Rb2SrV4O12 (space group P4/nbm) by ML-r²SCAN → electronic permittivity 3.07
nickel selenate (space group Ibam) by ML-HSE06, on the structure from r2SCAN+U → electronic permittivity 3.22
AsBiGdO$_{18}$V$_5$ (space group C2) by ML-r²SCAN → electronic permittivity by r2SCAN 3.95
ScGaHfO5 (space group Cmc21) by ML-HSE → electronic permittivity 3.63